Predictions of a model fitted to DFT for real and hypothetical materials (not first-principles results)

| crystal | space group | method | result |
|---|---|---|---|
| SrRhSi | P-6m2, #187 | ML-DFT-r2SCAN | spectral extent of optical hyperbolicity 0.396 eV |
| Mn$_{3}$Zr$_{3}$RuTe$_{2}$ | P-62m, #189 | ML-DFT-r2SCAN | minimum principal-axis bare plasma energy ħω_p,min 1.73 eV |
| Sr$_{3}$Zr$_{4}$Tl$_{2}$O$_{12}$ | P2$_{1}$, #4 | ML-DFT-HSE06 | optical anisotropy Δn 0.038 |
| Al$_{4}$Sn$_{9}$Ge$_{3}$Sb$_{12}$ | R-3m, #166 | ML-DFT-r2SCAN | spectral extent of optical hyperbolicity 0.000 eV |